Surrogate-model predictions

Pm-3m YMg(100) on Fm-3m Cu(111); ML-predicted r2SCAN+rVV10; work of separation 2.74 J/m²
HfW2(110) [Fd-3m] on MgTiO3(01-12) [R-3]; ML-predicted r2SCAN+rVV10 (remark: this method failed a lab check: work of separation); work of separation 2.33 J/m²
C54-structured TiSi2(010) with a Ca(001) overlayer; ML-predicted r2SCAN+rVV10 (remark: this method has passed no lab check, and failed one on pairs that react); work of separation 2.03 J/m²
I4/m Nb5Te4(110) on P-3m1 HfS2(0001); ML-predicted r2SCAN+rVV10 (remark: this method failed a lab check: work of separation); work of separation 0.31 J/m²
TaN(100) [Fm-3m] on MoSi2(110) [I4/mmm]; ML-predicted r2SCAN+rVV10; work of separation 2.99 J/m²
ZnS(110) [F-43m] on ZnPdF6(0001) [R-3]; ML-predicted r2SCAN+rVV10; work of separation 0.5 J/m²
YVO4(110) with a Cu(001) overlayer; ML-predicted r2SCAN+rVV10 (remark: this method failed a lab check: a work of adhesion's change between two substrates); work of separation 0.85 J/m²
CsAu(110) [Pm-3m] on SrAs(10-10) [P-62m]; ML-predicted r2SCAN+rVV10; work of separation 0.71 J/m²
TiAl(101) [P4/mmm] on Y3TaO7(110) [C222_1]; ML-predicted r2SCAN+rVV10 (remark: this method failed a lab check: work of separation); work of separation 1.96 J/m²
CaNb2O4(100) [Pbcm] on FeSe2(101) [Pnnm]; ML-predicted r2SCAN+rVV10; work of separation 1.22 J/m²
Fe3Al(100) [Fm-3m] on SrCaSi(001) [Pnma]; ML-predicted r2SCAN+rVV10 (remark: this method failed a lab check: work of separation); work of separation 1.83 J/m²
ScSi(010) [Cmcm] on Zn3Mo2O9(001) [P2_1/m]; ML-predicted r2SCAN+rVV10 (remark: this method failed a lab check: work of separation); work of separation 2.05 J/m²
Zr5Te4(110) [I4/m] on NdCd(100) [Pm-3m]; ML-predicted r2SCAN+rVV10; work of separation 1.62 J/m²
AuSn(10-10) [P6_3/mmc] on Zr(0001) [P6_3/mmc]; ML-predicted r2SCAN+rVV10; work of separation 2.89 J/m²
P63/mmc VP(10-10) on R-3c Ga2O3(10-11); ML-predicted r2SCAN+rVV10 (remark: this method failed a lab check: work of separation); work of separation 1.51 J/m²
Ti(0001) [P6_3/mmc] on GaP(111)B [F-43m]; ML-predicted r2SCAN+rVV10 (remark: this method failed a lab check: work of separation); work of separation 3.78 J/m²